About these data: all values are estimated by a machine-learned model of the named method and are neither calculated nor measured. Some random noise has been added.

Surrogate HSE puts the pairing energy (positive means attraction) for neutral defects for P incorporated on the Ge sublattice adjacent to an interstitial Pt atom (P<sub>Ge</sub>–Pt<sub>i</sub>) in zincblende SiGe (an ordered alloy) at about 1.0 eV.
The table lists the surrogate r²SCAN segregation energy (final minus initial energy as the dopant leaves the semiconductor interior for the best interface site) for the Nb_i defect at the pentaniobium trisilicide/germanium(001) interface (remark: an idealized interface) as -3.4 eV.
Evaluating the total association energy (energy released when the vacancy and all dopants come together, all species neutral) for a vacancy whose nearest neighbours include three B and one S in Si-I with surrogate HSE gives 5.07 eV.
Note on an interface between HfNi2Si2 (relaxed from COD 1539240) and silicon(001) containing substitutional As on the Si site (remark: an idealized interface): dopant segregation energy (best interface site relative to the semiconductor interior, negative if the interface is preferred) with surrogate r²SCAN is about -0.43 eV.
Entry for Ga occupying one Si site at the interface of rhodium silicide on silicon(110) (remark: an idealized interface): surrogate r²SCAN segregation energy (final minus initial energy as the dopant leaves the semiconductor interior for the best interface site) = -1.0 eV.
Density functional theory with surrogate HSE puts the total cluster binding energy for a vacancy decorated with three Bi and one Ge on adjacent substitutional sites in diamond cubic silicon (remark: all defects neutral) at 5.8 eV.
[surrogate r²SCAN] The segregation energy per dopant atom for Mg on the Ge sublattice placed at the Lu3Si5-on-germanium(001) interface (remark: an idealized interface) is about -2.1 eV.
